Approximate values from a learned model for possibly hypothetical materials (not first-principles results)

We ran ML-r²SCAN+rVV10 on a neutral Cr vacancy defect in chromic anhydride in Pbcn (under chromium-rich conditions) and found that its energy of formation is 9.5 eV.
When PbSn2GeTe4 in R3m (temperature: 300) is calculated with ML-r²SCAN+rVV10, the isotopically pure average lattice thermal conductivity at 300 K (r2SCAN, BTE) is 1.0 W/mK.
We ran ML-r2SCAN meta-GGA on KSrSc6Se8 in Cmmm and found that its incompressibility is 66 GPa.
When CuPd (110) bonded to fluorite-type PbF2 (110) is calculated with ML-r²SCAN+rVV10 (remark: this method failed a lab check), the reversible work per unit area to separate the interface into two free surfaces is 0.7 J/m².